Within ML-r2SCAN, Mn2PtRh9 in P4/mmm, No. 123 is found to have an average elastic wave velocity vm of 3.51 km s⁻¹.